# Values estimated by a neural network (not calculations)

ML-r2SCAN+rVV10 gives Y2MgSe4 (yttrium magnesium selenide) (Pnma, orthorhombic) (remark: without LO-TO splitting) a highest optical phonon frequency at Γ of 313 cm-1. ML-r2SCAN on a learned potential's paths gives Si vacancy diffusion in ordered ZrGe0.125Si0.875 (P-1, triclinic) (path: the easiest) an activation barrier for hopping of 1.14 eV. ML-r2SCAN+rVV10 gives FrInGe2P4 (I-42m, tetragonal) (temperature: 300) an isotopically pure average lattice thermal conductivity at 300 K (r2SCAN, BTE) of 5.5 W/m-K. ML-r²SCAN predicts that La6Nb4P2Pt3C4 (Pmmm) has an E_form of -0.88 eV/atom. ML-r²SCAN gives the InAlAs2(110)–MgLa interface a specific interface energy γi of -1.89 J m-2. ML-r2SCAN+rVV10 predicts that Ba6Pb7O8 (barium lead oxide) (Cmcm, orthorhombic) has an E_form of -1.92 eV/atom. ML-HSE06 + spin-orbit coupling predicts that SrMg3O4 (strontium magnesium oxide) (Pm-3n, cubic) has an effective mass of a hole (m*h) of 1.44 m0. ML-r²SCAN predicts that La2ZnGa3Al4 intermetallic (P-4m2, tetragonal) has a K0 of 75 GPa.